These calculated values have been blurred a little, so none is exact

compound	symmetry	system	theory	remark	result
monoclinic HfO2	P21/c	C on O's site next to In on Hf's site	approximate HSE	-	binding energy (positive if they attract) (C_O(-2) + In_Hf(-1) → C_O–In_Hf(-3)) -0.29 eV
cubic BAs	#216	Be$_{\mathrm{B}}$–Si$_{\mathrm{As}}$	approximate HSE	-	binding energy (positive if they attract) (Be_B(-1) + Si_As(-1) + 2 h⁺ → Be_B–Si_As(0)) -0.08 eV
zinc-blende GaSb	F-43m	Zn on Ga's site next to a vacancy of Sb	approximate HSE	the host may rearrange around Zn_Ga–v_Sb(-2); v_Sb(-1) can rearrange into a lower defect; v_Sb can rearrange into a lower defect	binding energy (positive if they attract) (Fermi level at the conduction band's bottom) 0.69 eV
sinoite (Si$_{2}$N$_{2}$O)	-	F$_{\mathrm{O}}$–O$_{\mathrm{N}}$	approximate HSE	the host may rearrange around F_O(0)	binding energy (positive if they attract) (between neutral defects) 3.66 eV
Si	-	Te$_{\mathrm{Si}}$–N$_{\mathrm{i}}$	approximate HSE	-	binding energy (positive if they attract) (between neutral defects) 1.53 eV
wurtzite BeO	-	B$_{\mathrm{Be}}$–Li$_{\mathrm{Be}}$	approximate HSE	-	binding energy (positive if they attract) (between neutral defects) 8.16 eV
monoclinic Ga1 In1 O4 Zn1	#10	Mg$_{\mathrm{Zn}}$–O$_{\mathrm{i}}$, chemically ordered alloy	approximate HSE	-	binding energy (positive if they attract) (Mg_Zn(0) + O_i(0) → Mg_Zn–O_i(0)) -0.14 eV
HfZrO4	Pc	La on Zr's site next to W on Hf's site, an ordered alloy	approximate HSE	some electrons of La_Zr–W_Hf(-5) may be the host's own; La_Zr–W_Hf(-5) may not be converged; some electrons of W_Hf(-4) may be the host's own	binding energy (positive if they attract) (La_Zr(-1) + W_Hf(-4) → La_Zr–W_Hf(-5)) -0.31 eV
α-Al$_{2}$O$_{3}$	#167	C$_{\mathrm{O}}$–Ca$_{\mathrm{Al}}$	approximate HSE	C_O–Ca_Al(-3) has rearranged away from the named sites	binding energy (positive if they attract) (C_O(-2) + Ca_Al(-1) → C_O–Ca_Al(-3)) -0.42 eV
Ga1 N1	-	Fe$_{\mathrm{Ga}}$–Sc$_{\mathrm{Ga}}$	approximate HSE	-	binding energy (positive if they attract) (Fe_Ga(0) + Sc_Ga(0) → Fe_Ga–Sc_Ga(0)) 0.22 eV
wurtzite AlN	P63mc	Ga on Al's site next to O on N's site	approximate HSE	-	binding energy (positive if they attract) (Ga_Al(0) + O_N(+1) → Ga_Al–O_N(+1)) -0.38 eV
4H-SiC	#186	Cl$_{\mathrm{C}}$–F$_{\mathrm{i}}$	approximate HSE	-	binding energy (positive if they attract) (Cl_C(+3) + F_i(-1) → Cl_C–F_i(+2)) 2.66 eV
baddeleyite (ZrO$_{2}$)	-	Ca$_{\mathrm{Zr}}$–Sc$_{\mathrm{Zr}}$	approximate HSE	-	binding energy (positive if they attract) (Fermi level at mid-gap) -0.18 eV
zinc-blende CdTe	F-43m	As on Te's site next to interstitial H	approximate HSE	-	binding energy (positive if they attract) (Fermi level at mid-gap) 1.02 eV
hexagonal GeO$_{2}$	-	Si$_{\mathrm{Ge}}$–Y$_{\mathrm{Ge}}$	approximate HSE	Si_Ge–Y_Ge can rearrange into a lower defect; the host may rearrange around Si_Ge–Y_Ge(+1); Y_Ge can rearrange into a lower defect; the host may rearrange around Y_Ge(+1)	binding energy (positive if they attract) (Si_Ge(0) + Y_Ge(+1) → Si_Ge–Y_Ge(+1)) -0.44 eV
zinc-blende GaAs	F-43m	Ga on As's site next to In on Ga's site	approximate HSE	-	binding energy (positive if they attract) (Ga_As(+1) + In_Ga(0) → Ga_As–In_Ga(+1)) 0.04 eV